| Crystal | Space group | System | Method | Remark | Result |
|---|---|---|---|---|---|
| SrCa4P8 | C2/m, #12 | As(P) defect, in the growth that favours it most | ML-r²SCAN with HSE06 band edges | further charges may be stable | ΔH_f (E_F = E_VBM + E_g/2) 0.0 eV |
| Ga3InP4 | P-43m, #215 | V(In) defect, in the growth that favours it most | ML-r²SCAN with HSE06 band edges | further charges may be stable | ΔH_f (E_F = E_VBM + E_g/2) 3.1 eV |
| Cu3Ag3P2S8 | P1 | holmium dopant on a silver site, Δμ at the growth limit of lowest defect ΔHf | ML-r²SCAN with HSE06 band edges | further charges may be stable | ΔH_f (E_F = E_VBM + E_g/2) 2.8 eV |
| α-lanthanum metaborate | - | Bi(La) defect, in the growth that favours it most | ML-r²SCAN with HSE06 band edges | further charges may be stable | ΔH_f (E_F = E_VBM + E_g/2) 0.4 eV |
| Al2Mo3O12 | Pba2 | Pt on O's site | an ML model of the study of a defect (r²SCAN, against HSE06's band edges) | further charges may be stable | defect formation enthalpy at mid-gap E_F under the growth conditions most favourable to the defect 3.8 eV |
| Hg3WO6 | R-3 | Br on O's site, in the growth that favours it most | ML-r²SCAN with HSE06 band edges | further charges may be stable | ΔH_f (E_F = E_VBM + E_g/2) 1.2 eV |
| arsenic(III) sulfide | P2_1/c, #14 | F(S) defect, in the growth that favours it most | ML-r²SCAN+rVV10 with HSE06 band edges | further charges may be stable | ΔH_f (E_F = E_VBM + E_g/2) 1.1 eV |
| Sr3Ti2O7 | I4/mmm, #139 | Al(Ti) defect, in the growth that favours it most | ML-r²SCAN with HSE06 band edges | further charges may be stable | ΔH_f (E_F = E_VBM + E_g/2) -0.2 eV |
| Bi2Al4O9 | Pbam, #55 | F(i) defect, in the growth that favours it most | ML-r²SCAN with HSE06 band edges | further charges may be stable | ΔH_f (E_F = E_VBM + E_g/2) 1.1 eV |
| Cu2TiSe3 | C2/m, #12 | F(Se) defect, in the growth that favours it most | ML-r²SCAN with HSE06 band edges | further charges may be stable | ΔH_f (E_F = E_VBM + E_g/2) 1.3 eV |
| zinc pyrovanadate | C2/c, #15 | Sn(V) defect | an ML model of the study of a defect (r²SCAN, against HSE06's band edges) | further charges may be stable | defect formation enthalpy at mid-gap E_F under the growth conditions most favourable to the defect 2.2 eV |
| paralstonite barium calcium carbonate | - | K(Ba) defect, in the growth that favours it most | ML-r²SCAN with HSE06 band edges | further charges may be stable | ΔH_f (E_F = E_VBM + E_g/2) -0.8 eV |
| In7AlSb8 | F-43m, #216 | Cu(i) defect | an ML model of the study of a defect (r²SCAN+rVV10, against HSE06's band edges) | further charges may be stable | defect formation enthalpy at mid-gap E_F under the growth conditions most favourable to the defect 1.0 eV |
| Er2MgSe4 spinel | - | Al(i) defect, in the growth that favours it most | ML-r²SCAN+rVV10 with HSE06 band edges | further charges may be stable | ΔH_f (E_F = E_VBM + E_g/2) 0.7 eV |
| CdZnTe2 | I-42d | F on Te's site | an ML model of the study of a defect (r²SCAN+rVV10, against HSE06's band edges) | further charges may be stable | defect formation enthalpy at mid-gap E_F under the growth conditions most favourable to the defect 1.6 eV |
| KLuMg6S8 | P-3m1, #164 | S(i) defect | an ML model of the study of a defect (r²SCAN+rVV10, against HSE06's band edges) | further charges may be stable | defect formation enthalpy at mid-gap E_F under the growth conditions most favourable to the defect 1.4 eV |